Predictions of a model fitted to DFT for real and hypothetical materials (not calculations).

AlCr2Bi5I12 (C2/c) was studied in ML-r2SCAN+rVV10 shifted to the HSE06 gap, where its estimated blueshift of the absorption onset from the bandgap equals 0.171 eV.
Within ML-r2SCAN meta-GGA, AgPd12Sn3 (P4/mmm) is found to have a width of the hyperbolic frequency range of 0.000 eV.
Within ML-r2SCAN+rVV10, NaBa4Bi3O (P4/mmm) (for T = 300 K) is found to have a constant-volume heat capacity of 1.14 MJ/(m³ K).
Within ML-r2SCAN meta-GGA, Sr2PdCu3Sb4 (P-4m2) is found to have a width of the hyperbolic frequency range of 0.000 eV.
Within ML-r2SCAN meta-GGA, Y2CoPt8 (P4/mmm) is found to have a lattice vibrational free energy at 1000 K of -463 meV atom⁻¹.
Within ML-r2SCAN meta-GGA, Zr2Bi2Zn3 (C2/m) is found to have an interband part of Im ε(ω) at a photon energy of 5 eV of 10.9.
Within ML-r2SCAN meta-GGA, Cs2NaIrO4 (I-4) is found to have an effective mass of electrons along the crystallographic c axis of 12.8 m_e.
Within ML-r2SCAN shifted to the HSE06 gap, K3ErSi2O7 (P6_3/mcm) (remark: 4f levels left out) is found to have an estimated blueshift of the absorption onset from the bandgap of 1.049 eV.